ML-DFT-HSE06 predicts that CuAl3P2Se2 [P-4m2] has a predicted band gap of 1.95 eV.

ML-DFT-HSE06 gives Hg2Ga2SbTeF10 [Pmm2] a predicted band gap of 0.00 eV.

ML-DFT-HSE06 gives BeMg4Te5 [R3m] a predicted band gap of 2.90 eV.

ML-DFT-HSE06 predicts that PaNiCsS3 [Cmcm] has a predicted band gap of 1.52 eV.

ML-DFT-HSE06 gives ZnKF3 [Pm-3m] a predicted band gap of 6.51 eV.

ML-DFT-HSE06 predicts that Mn2NiNa3O6 [C2/m] has a predicted band gap of 2.06 eV.

ML-DFT-HSE06 gives Sn2Se3 [Cc] a predicted band gap of 1.24 eV.

ML-DFT-HSE06 gives Ti3GeN [Cmcm] a predicted band gap of 0.00 eV.

ML-DFT-HSE06 gives C10H8CdClN3S [P-1] a predicted band gap of 3.48 eV.

ML-DFT-HSE06 gives ZrMgCa2Se5 [P2_1] a predicted band gap of 1.41 eV.

ML-DFT-HSE06 gives BaMgSn2Te2O12 [P-3] a predicted band gap of 4.51 eV.

ML-DFT-HSE06 predicts that Sr4MnRuO8 [P4/mmm] has a predicted band gap of 0.00 eV.

ML-DFT-HSE06 predicts that Ca3Li4O5 [R-3m] has a predicted band gap of 5.92 eV.

ML-DFT-HSE06 predicts that H24C25Br2NO5 [Pc] has a predicted band gap of 2.51 eV.

ML-DFT-HSE06 gives Ti3Tm2Sr3O12 [Ia-3d] (remark: 4f levels left out) a predicted band gap of 5.62 eV.

ML-DFT-HSE06 gives ThCd3P2Se2 [R3m] a predicted band gap of 1.88 eV.

ML-DFT-HSE06 gives BaAlP2O8 [P-3m1] a predicted band gap of 0.00 eV.

ML-DD-r2SCANH with spin-orbit coupling predicts that Al2SrRa3Sb2Te10 [P1] has a predicted band gap of 1.74 eV.

ML-evGW0 predicts that SrAl2O4 [Fd-3m] has a predicted band gap of 6.44 eV.

ML-DFT-HSE06 gives LaIF2 [Imm2] a predicted band gap of 4.48 eV.

ML-DFT-HSE06 predicts that Na2K2FrCl5 [C2] has a predicted band gap of 5.98 eV.

ML-DFT-HSE06 gives C26H20AlIr10O4S2 [P-1] a predicted band gap of 0.41 eV.

ML-DD-r2SCANH with spin-orbit coupling predicts that CsBaMg8H19 [P312] has a predicted band gap of 5.20 eV.

ML-DFT-HSE06 predicts that CuLa2CsTeSe3 [Cmcm] has a predicted band gap of 1.87 eV.

ML-DD-r2SCANH with spin-orbit coupling predicts that Na2HgGeS4 [I-4] has a predicted band gap of 3.53 eV.

ML-DFT-HSE06 gives LiLa3Bi2TeSe4 [P-3m1] a predicted band gap of 0.55 eV.

ML-DFT-HSE06 predicts that GaBi6O12 [R-3] has a predicted band gap of 0.00 eV.

ML-DFT-HSE06 gives CsTePSe2 [P42] a predicted band gap of 1.90 eV.

ML-HSE06 with spin-orbit coupling predicts that NaLi3Si6 [Pnma] has a predicted band gap of 0.50 eV.

an ML model of an optimally tuned hybrid with spin-orbit coupling predicts that AlF3 [P-4m2] has a predicted band gap of 11.26 eV.

ML-DFT-HSE06 gives Sb3CuSiS7 [P63] a predicted band gap of 2.10 eV.

ML-DFT-HSE06 predicts that RbBiF4 [Pnma] has a predicted band gap of 6.14 eV.